These calculated values have been blurred a little, so none is exact

We ran approximate HSE06 on a defect pair of a Ti-on-Hf substitution and a Sc-on-Hf substitution in o-HfO2 (space group Pca2_1, #29) and found that its transition level ε(2−/3−) measured from the VBM is 5.26 eV.